Machine-learning estimates, not calculations

Q: What does ML-r2SCAN+rVV10 give for Cd(0001) on Pd₇Se₄(110)?
A: The work of separation is 1.9 J/m².

Q: What does ML-r2SCAN+rVV10 give for YZn(110) on ScSb(100)?
A: The work of separation is 1.7 J/m².

Q: What does ML-r2SCAN+rVV10 give for ScAuSn(110) on ZnSe₂(110)?
A: The work of separation is 2.1 J/m².

Task: estimate the ML-r2SCAN+rVV10 result for hexagonal C(0001) on Gd₃NbO₇(111) (remark: this method failed a lab check: work of separation).
Answer: work of separation 0.7 J/m²